These calculated values have been blurred a little, so none is exact

[approximate HSE] orthorhombic hafnium dioxide [Pca21, orthorhombic], (C_O + C_O) complex (remark: a level of C_O–C_O may be missing): E(-2/-4) - E_VBM = 5.04 eV
[approximate HSE] β-silicon nitride [P63/m, hexagonal], (Ti_Si + B_Si) complex: E(0/-1) - E_VBM = 0.83 eV
[approximate HSE] alpha-quartz silicon dioxide [P3221, trigonal], (F_O + C_O) complex (remark: C_O–F_O(0) has rearranged away from the named sites; C_O–F_O(-1) has rearranged away from the named sites): E(0/-1) - E_VBM = 4.62 eV
[approximate HSE] quartz-type germanium oxide, (Vac_Ge + Hf_Ge) complex: E(0/-1) - E_VBM = 3.2 eV
[approximate HSE] monoclinic zirconium oxide, (C_O + Al_Zr) complex: E(+3/+2) - E_VBM = 3.1 eV
[approximate HSE] silicon-I, (Pt_Si + C_Si) complex: E(0/-1) - E_VBM = 0.49 eV
[approximate HSE] monoclinic ordered Hf0.5Zr0.5O2 [Pc, monoclinic], (Mg_Hf + La_Zr) complex, ordered arrangement of the alloy atoms (remark: the host may rearrange around La_Zr–Mg_Hf(+2); the host may rearrange around La_Zr–Mg_Hf(+1)): E(+2/+1) - E_VBM = 0.4 eV
[approximate HSE] α-aluminium oxide [R-3c, rhombohedral], (C_O + C_Al) complex (remark: the host may rearrange around C_Al–C_O(+7); C_Al–C_O(+7) may not be converged; C_Al–C_O(+5) may not be converged; the host may rearrange around C_Al–C_O(+5); a level of C_Al–C_O may be missing): E(+7/+5) - E_VBM = -0.22 eV